Surrogate-model predictions

Calculations on a vacancy of Mg next to interstitial Co in MgO [Fm-3m] with estimated HSE06 yield a binding energy (positive if they attract) (Fermi level at mid-gap) of 2.98 eV. With ML-HSE06, we obtain for substitutional In on the Si site directly beside a single Mg atom replacing Si in 4H-SiC a binding energy associated with In_Si(-1) + Mg_Si(0) → In_Si–Mg_Si(-1) of 0.11 eV.